Estimated by a model fitted to DFT

With ML-predicted r2SCAN+rVV10, we obtain for LiTa3O8 (010)/YF3 (010) an interfacial work of separation of 0.57 J m⁻².